Estimated by a model fitted to DFT

Q: What does ML-predicted HSE06 give for a complex of lanthanum replacing a zirconium atom and a sodium atom occupying a zirconium site in monoclinic ZrO2 (remark: shallow levels aren't counted)?
A: The energy of the -1/-2 transition above the valence band top is 1.14 eV.

Task: estimate the ML-estimated HSE06 result for Cl on O's site next to Mg on Sn's site in litharge-type SnO (remark: shallow levels aren't counted).
Answer: transition level above valence band (+1/-1) 0.16 eV